Estimated by a model fitted to DFT

{"formula": "zincblende GaAs", "sg": "No. 216", "case": "S_As-Cr_i", "xc": "surrogate HSE06 hybrid DFT", "binding energy for (S_As–Cr_i)^{×} formed from S_As^{•} + Cr_i^{×} + e⁻ (positive means attraction) [eV]": 0.35}
{"formula": "4H-SiC", "sg": "No. 186", "case": "F_Si-Vac_Si", "xc": "ML-HSE06 hybrid DFT", "binding energy for (F_Si–Vac_Si)^{•} formed from F_Si^{•} + Vac_Si^{×} (positive means attraction) [eV]": 1.97}
{"formula": "h-BN", "sg": "P63/mmc", "case": "Na on B's site next to interstitial H", "xc": "ML-estimated HSE06 hybrid DFT", "binding energy for (Na_B–H_i)^{×} formed from Na_B′ + H_i^{•} (positive means attraction) [eV]": 3.82}
{"formula": "HfZrO4", "sg": "No. 7", "case": "W_Hf-Li_i, alloy in an ordered configuration", "xc": "ML-predicted HSE06 hybrid DFT", "binding energy for (W_Hf–Li_i)′′′′′ formed from W_Hf′′′′ + Li_i′ (positive means attraction) [eV]": 1.07}
{"formula": "theta-Al2O3", "case": "As_Al-W_Al", "xc": "ML-HSE06 hybrid DFT", "binding energy for (As_Al–W_Al)^{×} formed from As_Al^{×} + W_Al^{×} (positive means attraction) [eV]": 0.36}
{"formula": "alpha-Ge", "case": "pair made of a substitutional Na atom and vanadium in an interstitial position", "xc": "ML-estimated HSE06 hybrid DFT", "binding energy for Fermi energy at the conduction band edge (positive means attraction) [eV]": 1.54}
{"formula": "HfO2", "sg": "No. 29", "case": "W_Hf-Li_i", "xc": "ML-estimated HSE06 hybrid DFT", "binding energy for neutral defects (positive means attraction) [eV]": 1.25}
{"formula": "diamond cubic Si", "case": "Bi_Si-Cu_i", "xc": "estimated HSE06 hybrid DFT", "binding energy for (Bi_Si–Cu_i)^{••} formed from Bi_Si^{•} + Cu_i^{•} (positive means attraction) [eV]": -0.39}
{"formula": "cubic InP", "sg": "No. 216", "case": "Vac_P-Cu_i", "xc": "estimated HSE06 hybrid DFT", "binding energy for Fermi energy at the conduction band edge (positive means attraction) [eV]": 0.97}
{"formula": "monoclinic ZrO2", "case": "Al_Zr-Si_Zr", "xc": "ML-predicted HSE06 hybrid DFT", "binding energy for (Al_Zr–Si_Zr)^{••} formed from Al_Zr^{•} + Si_Zr^{•} (positive means attraction) [eV]": 0.7}
{"formula": "wurtzite AlN", "sg": "No. 186", "case": "Fe_Al-Mg_Al", "xc": "ML-estimated HSE06 hybrid DFT", "binding energy for (Fe_Al–Mg_Al)^{•} formed from Fe_Al^{•} + Mg_Al^{×} (positive means attraction) [eV]": 0.25}
{"formula": "ZrSiO4", "sg": "I41/amd", "case": "C on O's site next to Sr on Zr's site", "xc": "surrogate HSE06 hybrid DFT", "binding energy for (C_O–Sr_Zr)′ formed from C_O^{•} + Sr_Zr′′ (positive means attraction) [eV]": 1.27}
{"formula": "2H-MoS2", "case": "P_S-K_i", "xc": "surrogate HSE06 hybrid DFT", "binding energy for (P_S–K_i)^{×} formed from P_S′ + K_i^{•} (positive means attraction) [eV]": 0.54}
{"formula": "rutile GeO2", "sg": "No. 136", "case": "Al_Ge-Cl_O", "xc": "ML-HSE06 hybrid DFT", "binding energy for (Al_Ge–Cl_O)^{×} formed from Al_Ge′ + Cl_O^{•} (positive means attraction) [eV]": 0.66}
{"formula": "zincblende SiGe", "case": "B_Si-Mg_Si, alloy in an ordered configuration", "xc": "ML-estimated HSE06 hybrid DFT", "binding energy for (B_Si–Mg_Si)′ formed from B_Si′ + Mg_Si^{×} (positive means attraction) [eV]": 0.19}
{"formula": "β-Ga2O3", "sg": "C2/m", "case": "Cd on Ga's site next to interstitial Cl", "xc": "surrogate HSE06 hybrid DFT", "binding energy for Fermi energy at mid-gap (positive means attraction) [eV]": 0.79}
{"formula": "alpha-quartz SiO2", "case": "Ga_Si-C_i", "xc": "ML-estimated HSE06 hybrid DFT", "binding energy for (Ga_Si–C_i)^{×} formed from Ga_Si′ + C_i^{•} (positive means attraction) [eV]": 1.67}
{"formula": "hafnon (HfSiO4)", "case": "Sr_Si-C_i", "xc": "surrogate HSE06 hybrid DFT", "binding energy for Fermi energy at the valence band edge (positive means attraction) [eV]": -0.12}
{"formula": "2H-WS2", "sg": "No. 194", "case": "Be_W-Y_W", "xc": "ML-estimated HSE06 hybrid DFT", "binding energy for (Be_W–Y_W)′ formed from Be_W^{×} + Y_W′ (positive means attraction) [eV]": 1.41}